Estimates from a network trained on simulations for known or invented materials (not calculations)

We ran ML-DFT (r2SCAN) on Na5Y4Si4O16F (I-4, No. 82) and found that its zero-point vibrational energy (ZPVE) is 73.4 meV per atom.
When Ca3Al2N4 (Pnna, No. 52) is calculated with ML-DFT (r2SCAN), the zero-point vibrational energy (ZPVE) is 70.2 meV per atom.
When Bi2RhFeO6 (C2/c) is calculated with ML-r²SCAN+U, the zero-point vibrational energy (ZPVE) is 56.9 meV per atom.
We ran ML-r²SCAN+rVV10 on AgAuIn2Te2Se2 (C2, No. 5) and found that its zero-point vibrational energy (ZPVE) is 20.2 meV per atom.